Estimates, from a fitted model

Columns: ML-estimated elastic constant C13 [GPa]; ML-estimated indentation hardness [GPa]
CdH₂Pd₃O₅: 78, 4.63
EuLiF₄ (space group I4₁/a, #88): 49.7, 3.28
F2: 2.73, 0.52
DyOZn: 71, 5.9
P0.03Y0.97: 21.6, 0.58
Ni₀.₉Cu₀.₁F₂: 85, 3.79
BaO₁₁Sr₄Ti₃: 83, 7.3
CaTbSiIr₂Pd: 100, 8.2